Calculated results with some random noise added

Crystal; Symmetry; Case; Functional; Remark; Result
4H-SiC; P63mc; interstitial N next to interstitial O; approximate HSE06; "N_i–O_i can rearrange into a lower defect; N_i can rearrange into a lower defect"; binding energy Eb ((N_i-O_i)^•• formed from N_i^• + O_i^•, > 0 is attractive) 2.33 eV
rhombohedral LaAlO3; R-3c; Co interstitial migration, charge state +1; approximate r2SCAN; "At the highest saddle the closed shell isn't the lowest electronic state; If the spin changes on the way, to 2 unpaired electrons, the barrier in r2SCAN could be as low as 1.99 eV; If the spin changes on the way, to 2 unpaired electrons, the barrier in HSE06 could be as low as 1.74 eV"; [1 2 -1] migration barrier 3.11 eV
wurtzite ZnO; -; pair made of N on the O site and Cl on the O site; approximate HSE06; -; donor level (0/+1) below Ec 1.59 eV
ordered Hf0.5Zr0.5O2; Pc; pair made of a Zr vacancy defect and Ta on the Hf site, ordered alloy phase; approximate HSE06; "the host may rearrange around Ta_Hf–v_Zr(0); Ta_Hf–v_Zr can rearrange into a lower defect; the host may rearrange around v_Zr(-1); v_Zr can rearrange into a lower defect"; binding energy Eb ((Ta_Hf-Vac_Zr)^× formed from Ta_Hf^• + Vac_Zr′, > 0 is attractive) 0.35 eV